These calculated values have been blurred a little, so none is exact.

The transition level ε(3+/2+) measured from the VBM that approximate HSE assigns to the W_{In}–Ga_{Zn} complex in InGaZnO₄ (P2/m, ordered alloy structure) is 2.82 eV.
With exchange and correlation described by approximate HSE, the binding energy Eb (neutral defects, isolated defects minus complex) for the P_{N}–C_{Ga} complex in α-GaN (remark: C_Ga–P_N(+1) can rearrange into a lower defect; C_Ga–P_N can rearrange into a lower defect) is about 1.4 eV.
Result for the boron dopant replacing silicon at site 1 of atomic plane 3 (coordinated by 4 Si) at the interface between silicon and amorphous Ti₀.₅₀Si₀.₅₀, wide sample 1, approximate r²SCAN (VASP, unrelaxed) level, change in electron barrier height (ΔΦB,n): about 0.1 eV.
For the binding energy Eb (Ti_{Hf}¹⁻ + v_{Si}⁴⁻ -> (Ti_{Hf}–v_{Si})⁵⁻, isolated defects minus complex) of the v_{Si}–Ti_{Hf} complex in hafnon (HfSiO₄) (remark: the host may rearrange around Ti_Hf–v_Si(-5); Ti_Hf–v_Si(-5) may not be converged; Ti_Hf–v_Si can rearrange into a lower defect; v_Si(-4) may not be converged; v_Si can rearrange into a lower defect), approximate PBE0 yields about -0.81 eV.
For the band offset CBM(BiI₃) − CBM(PtSeTe) for a vertical BiI₃/PtSeTe heterostructure of monolayers, the approximate r²SCAN+rVV10 with HSE06 band edges value is -1.2 eV.
In the approximate HSE06+SOC description of the Ga₀.₉₃₇₅Al₀.₀₆₂₅As–AlP₀.₀₆₂₅As₀.₉₃₇₅ heterointerface (substrate: Al₀.₄₃₇₅Ga₀.₅₆₂₅As(110)), the band offset CBM(AlAs₀.₉₃₇₅P₀.₀₆₂₅) − CBM(Al₀.₀₆₂₅Ga₀.₉₃₇₅As) is 0.08 eV.
Using approximate r²SCAN with HSE06 band edges, we find that the Schottky barrier to the valence band for Be on BeTe (110) (remark: this method failed a lab check: a barrier's change between two contacts on one III–V crystal; this method failed a lab check: a barrier's change between two nitrides or other such compounds on Si or Ge) is 2.0 eV.
Note that the approximate r²SCAN+rVV10 with HSE06 band edges Schottky barrier to the conduction band for rock-salt ThP (100) deposited on orthorhombic OsAs₂ (010) (remark: this method failed a lab check: a barrier's change between two metals on one substrate) is about 0.4 eV.
Based on approximate HSE, the metastable transition level ε(1+/0) measured down from the CBM for the v_{O}–C_{O} complex in c-In₂O₃ is estimated at 0.32 eV.
The approximate HSE value of the binding energy Eb (neutral defects, isolated defects minus complex) for the v_{Sn}–F_{O} complex in rutile SnO₂ (remark: the host may rearrange around F_O–v_Sn(0); F_O–v_Sn can rearrange into a lower defect; v_Sn(0) can rearrange into a lower defect; the host may rearrange around v_Sn(0); v_Sn can rearrange into a lower defect) is 3.38 eV.
The table lists the approximate HSE06+SOC band offset VBM(In₀.₂₅Ga₀.₇₅As) − VBM(In₀.₈₇₅Al₀.₁₂₅As) for the Ga₀.₇₅In₀.₂₅As–Al₀.₁₂₅In₀.₈₇₅As heterointerface (substrate: InP(001)) as 0.11 eV.
Within the approximate r²SCAN approximation, the metastable transition level ε(1+/0) measured from the VBM for Al on Zn's site next to Cl on Se's site in zinc-blende ZnSe (F-43m) (remark: the host may rearrange around Al_Zn–Cl_Se(0)) takes the value about 1.2 eV.
With exchange and correlation described by approximate r²SCAN, the E(d = 4.87 Å) − E(nearest pair) for q = +2 (lowest found) for the Nb_{Hf}–F_{O} complex in monoclinic HfO₂ (P2₁/c) is -0.16 eV.
Modelling N_As or N_P at the In₀.₅Al₀.₅As/InP(001) interface (1.43×10¹⁴ cm⁻²) with approximate r²SCAN, one finds that the shift in band alignment of In₀.₅Al₀.₅As with respect to InP is 0.0 eV.
Approximate r²SCAN predicts the transition level ε(1-/3-) measured from the VBM for the v_{O}–Al_{Hf} complex in HfZrO₄ (Pc, ordered alloy structure) to be about 4.74 eV.
